Surrogate-model predictions

According to estimated r2SCAN+rVV10, the rhombohedral LaCuO3(11-20)/C15 HfMo2(100) interface has a work of separation W_sep of 5.2 J m-2.
At the estimated r2SCAN+rVV10 level, a Sn(100) coating on ReO3(110) (remark: this method has passed no lab check, and failed one on pairs that react) shows a work of separation W_sep of 0.58 J m-2.
According to estimated r2SCAN+rVV10, the cubic SiC2N4(100)/cubic Li2Te(110) interface has a work of separation W_sep of 1.19 J m-2.
According to estimated r2SCAN+rVV10, the orthorhombic CoGe2(110)/tetragonal CdSiAs2(110) interface (remark: this method failed a lab check: work of separation) has a work of separation W_sep of 1.58 J m-2.